Estimates, from a fitted model

For each compound: ML-estimated fundamental gap [eV]; ML-estimated heat conductivity [W/(m K)]; ML-estimated highest phonon frequency [cm^-1]; ML-estimated static dielectric constant ε_s
Rh0.27Ir0.73Se1.63 | 0.70 4.1 273 19
Be3AgPO6 | 4.9 3.3 1296 7.2
AgIn0.96Zn0.04Te2 | 1.0 1.5 176 11
Sr2NdRuO6 | 1.4 2.1 738 22
SrLaGaS4 | 3.2 1.2 391 14
Ag0.735Ga0.71Si0.285Se0.1S1.9 | 2.9 0.51 542 9
Ba3LaScTe6 | 1.1 0.60 205 17
I4K2Te | 1.6 0.43 167 8